Crystal & Space group & Functional & IP [eV] \\
\hline
Be₃AlN₃(202̄1) surface & P6₃/mmc & ML-DFT-r2SCAN & 4.92 \\